Estimates, from a fitted model

Columns: ML-estimated hardness [GPa]; ML-estimated tensile modulus [GPa]; ML-estimated Debye temperature [K]
Ir0.67Mo0.33 | 7.7, 511, 443
Pd2.98Cd0.02In | 2.58, 142, 270
HfScTa | 2.72, 113, 227
LiSi0.9Ge0.1 | 4.64, 84, 536
P0.78As0.22 (space group Cmce, #64) | 4.74, 54, 273
antimony pentafluoride | 1.45, 34.3, 234
MnCu | 2.62, 128, 359
BaRh3Au2F17 | 3.21, 41.4, 206